A fitted model's guesses (not first-principles results):

a-Zr₀.₅₅Hf₀.₂₂Si₀.₁₃Al₀.₁O₁.₆₄₅N₀.₂₀₃ by ML-r2SCAN with HSE06's shift (remark: a learned potential made the glass; this method failed a lab check) -> optical constant n at 633 nm 2.13